ML estimates for known or invented materials (not simulated directly):

Ag2CdGeSe4 [I-42m, tetragonal], Ga_Ge, at the defect's most favorable μ limit by ML-r2SCAN+rVV10 with HSE06 band edges (remark: further charges may be stable) => formation energy with Fermi level at valence band top (charge +2) 1.67 eV